Surrogate-model predictions

surrogate HSE gives In substituting for Hf paired with Na substituting for Hf in m-HfO2 (remark: shallow levels aren't counted) an E(-1/-2) - E_VBM of 1.22 eV.